Surrogate-model predictions

estimated DFT-HSE06 predicts that an Al–Be defect pair (Al(Hf)–Be(Hf)) in ferroelectric orthorhombic hafnium oxide has a binding energy Eb (positive means attraction) for Al(Hf)[0] + Be(Hf)[0] → (Al(Hf)-Be(Hf))[0] of 1.45 eV.
estimated DFT-HSE06 predicts that a Cl–Te defect pair (Cl(O)–Te(O)) in sapphire (alumina) has a binding energy Eb (positive means attraction) for Cl(O)[-] + Te(O)[0] → (Cl(O)-Te(O))[-] of 0.97 eV.
ML-estimated DFT-HSE06 gives B on Si's site next to Ta on Si's site in 4H-SiC in P63mc a binding energy Eb (positive means attraction) for B(Si)[-] + Ta(Si)[0] → (B(Si)-Ta(Si))[-] of 0.3 eV.